Machine-learning estimates, not calculations

| crystal | symmetry | system | theory | result |
|---|---|---|---|---|
| anatase (TiO2) | - | Si on Ti's site next to interstitial K | ML-HSE06 | charge-conserving binding energy for Si_Ti(0) + K_i(+1) → Si_Ti–K_i(+1) 0.24 eV |
| rutile SnO2 | - | I_O-W_Sn complex | surrogate HSE06 | binding energy for I_O(+1) + W_Sn(+2) → I_O–W_Sn(+3) -0.71 eV |
| beta-Ga2O3 | C2/m | Ca on Ga's site next to Mn on Ga's site | surrogate HSE06 | binding energy (positive if they attract) (Ca_Ga(-1) + Mn_Ga(0) → Ca_Ga–Mn_Ga(-1)) 0.19 eV |
| silicon | - | single Li interstitial directly beside the Si interstitial | estimated HSE06 | fixed-charge binding energy (q = -1) 1.42 eV |